titanium aluminum protactinium oxide (TiAlPaO6) in P312, trigonal was studied in ML-DFT (r2SCAN), where its formation energy from the elements equals -3.5 eV per atom.